Estimated by a model fitted to DFT

Formula & System & Theory & Remark & Energy of the 0/-1 transition above the valence band top [eV] \\
\hline
α-Al2O3 & Ge on Al's site next to Li on Al's site & estimated HSE06 & shallow levels aren't counted & 1.07 \\